Machine-learning estimates, not calculations

ML-estimated r2SCAN+rVV10 gives RuAl(110)/B-terminated ReB2(0001) (remark: this method has passed no lab check, and failed one on pairs that react) a work of separation of 3.74 J m-2.

ML-estimated r2SCAN+rVV10 predicts that tetragonal Cs2HgO2(110)/rhombohedral CaSnF6(01-12) has a work of separation of 0.58 J m-2.